Estimates, from a fitted model

# ML-estimated Young modulus [GPa]; ML-estimated Debye temperature Θ_D [kelvins]; ML-estimated coefficient of thermal conductivity [W/(cm K)]
Ti₀.₉₄Hf₀.₀₆N is 458 790 0.495
Zr2V2C3N is 403 730 0.173
S₅.₆₁Rh₀.₃₉ is 20.4 200 0.0314
AlK₂Pt is 19.1 150 0.215
Ta₀.₃₃Fe₀.₄₅Sn₀.₀₁₇₆Al₀.₂₀₂₄ is 272 390 0.092
Ta₀.₁₃₂Al₀.₄₅Fe₀.₂₂Si₀.₁₉₈ is 246 490 0.0363
AlCoV is 215 520 0.141
TaTiV is 106 240 0.155